Estimates, from a fitted model

# ML-estimated static relative permittivity; ML-estimated total thermal conductivity [W/(cm K)]
CaZr₂PbO₆ is 65, 0.019
Na3HoH6 is 9.8, 0.029
ordered Rb₀.₇₅K₀.₂₅Br is 4.89, 0.018
BiInS3 is 36.0, 0.008
Sr₂LaNbS₆ is 27.9, 0.008
KAu2Br7 is 7.7, 0.0045
Tb₂Te₂O is 19.8, 0.016
PbSn₀.₁Ti₀.₉O₃ is 130, 0.020
cubic Sr₂Nd₀.₉₉La₀.₀₁NbCe₀.₀₁₆O₆.₀₃₂ (#225) is 35.1, 0.018
DyIS is 9.4, 0.018
Sr₈K₂Mo₃S₃O₂₄ is 10.0, 0.013
CaLaLuO4 is 24.9, 0.020
KInRh₄O₈ is 11.1, 0.057
NdFeS₃ is 22.4, 0.016
Mg₀.₃Sr₀.₇MnO₃ is 19.9, 0.023
PbZr₀.₂₆Ti₀.₇₄O₃ is 166, 0.016
Ba₄GdBi₃O₁₀ is 27.3, 0.009
Na0.73Ag1.27MoO4 is 8.9, 0.011
BaTi₃Er₂O₁₀ is 70, 0.014
Er₄N₂S₃ is 15.2, 0.036
Tm₂Cu₂S₅ is 13.3, 0.015
AgO5S4VY4 is 15.7, 0.017
Mn₃Zn₁.₈Co₀.₂O₈ is 12.8, 0.042
PbS₀.₈Se₀.₂ is 220, 0.014